Surrogate-model predictions

Formula & Symmetry & System & Functional & Remark & Result \\
\hline
bixbyite Sc2O3 & - & In at a site normally held by Sc adjacent to a single Co interstitial & ML-estimated HSE06 & shallow levels aren't counted & 0/-1 transition level relative to the CBM (downward) 0.71 eV \\
rutile SnO2 & P42/mnm & As_O-Ta_Sn complex & surrogate HSE06 & - & reaction energy gain for As_O(+1) + Ta_Sn(+1) → As_O–Ta_Sn(+2) -0.07 eV \\
monoclinic HfO2 & - & I on the O sublattice paired with W occupying one Hf site at nearest-neighbour distance & ML-estimated HSE06 & - & association energy for I_O(+1) + W_Hf(+2) → I_O–W_Hf(+3) -0.06 eV \\
rhombohedral LaAlO3 & R-3c & P on Al's site next to Sb on La's site & ML-HSE06 & - & neutral complex dissociation energy 0.79 eV \\
α-SnO & P4/nmm & copper atom at an interstitial site beside scandium on the tin site & ML-predicted HSE06 & - & binding energy, neutral complex from neutral partners 1.16 eV \\
4H-SiC & - & chlorine replacing a carbon atom paired with tellurium in place of one carbon atom & ML-HSE06 & - & stabilization energy of the pair in Cl_C(0) + Te_C(0) → Cl_C–Te_C(0) 0.48 eV \\
BN & P63/mmc & interstitial Nb diffusion, hexagonal, charge 0 & ML-HSE06 & - & hopping barrier for long-range diffusion 0.48 eV \\
monoclinic ZrO2 & - & Cd on Zr's site next to interstitial Mn & estimated HSE06 & shallow levels aren't counted & 0/-1 thermodynamic level (from VBM) 3.22 eV \\
α-Al2O3 & - & Li_Al-Mg_Al complex & estimated HSE06 & - & binding energy (positive if they attract) (Li_Al(-1) + Mg_Al(-1) → Li_Al–Mg_Al(-2)) -0.13 eV \\
wurtzite ZnO & - & S_O-F_i complex & estimated HSE06 & shallow levels aren't counted & transition level for +1/-1 relative to the VBM 1.18 eV \\
alpha-quartz SiO2 & - & 1NN complex of Sr at a site normally held by Si with the K interstitial & ML-HSE06 & - & binding energy (positive if they attract) (Sr_Si(-1) + K_i(+1) → Sr_Si–K_i(0)) 1.99 eV \\
zinc-blende ZnTe & - & nearest-neighbour configuration of a single Ti atom replacing Zn and one Al atom in place of a host Zn atom & ML-estimated HSE06 & - & binding energy (attraction positive) for Al_Zn(+1) + Ti_Zn(0) → Al_Zn–Ti_Zn(+1) 0.15 eV \\
monoclinic Ga2O3 & - & zinc replacing a gallium atom next to an extra, interstitial oxygen atom & estimated HSE06 & - & binding energy evaluated at the host's own trapped hole's level 0.43 eV \\
wurtzite AlN & - & complex of O in place of one N atom and Zr replacing an Al atom & ML-HSE06 & - & binding energy (positive if they attract) (between neutral defects) 1.43 eV \\
zinc-blende GaP & F-43m & empty P lattice site next to a single C interstitial & ML-predicted HSE06 & - & pair binding energy (v_P(-1) + C_i(-1) → v_P–C_i(-2)) 2.03 eV \\
crystalline InGaZnO4, with Ga and Zn ordered in rows & - & Br_O substitutional defect directly beside Fe occupying one In site & ML-estimated HSE06 & shallow levels aren't counted & ε(+3/+2) above the valence band maximum 0.03 eV \\
TaC & Fm-3m & Te hopping via vacancies, rock-salt, on Ta's site, paired with a vacancy of Ta & ML-estimated r2SCAN & - & rate-limiting migration barrier 5.16 eV \\
bixbyite In2O3 & Ia-3 & calcium atom occupying an indium site paired with a fluorine interstitial & estimated HSE06 & shallow levels aren't counted & -1/-2 charge-state transition energy above the VBM 1.56 eV \\
zinc-blende GaAs & - & complex of C replacing a Ga atom and a Re atom occupying a Ga site & ML-HSE06 & shallow levels aren't counted & ε(+2/+1) referenced to the valence band edge 0.4 eV \\
Hf0.5Zr0.5O2 in hafnia's polar orthorhombic form, with Hf and Zr in alternate (001) planes & - & Mg in place of one Hf atom beside a B atom occupying a Zr site & surrogate HSE06 & shallow levels aren't counted & 0/-1 thermodynamic level (from VBM) 1.32 eV \\
CdTe & F-43m & silicon migration by the interstitial mechanism, zinc-blende, charge +4 & ML-estimated r2SCAN & - & hopping barrier for long-range diffusion 1.4 eV \\
tetragonal GeO2 & - & complex of Zr replacing a Ge atom and the O vacancy & ML-HSE06 & - & E_B (neutral) 0.04 eV \\
Y3Al5O12 & Ia-3d & migration of interstitial Sn, garnet, charge 0 & ML-r2SCAN & - & long-range migration barrier 0.7 eV \\
bulk 2H-MoS2 & - & Cl on S's site next to W on Mo's site & ML-HSE06 & - & neutral complex dissociation energy 0.06 eV \\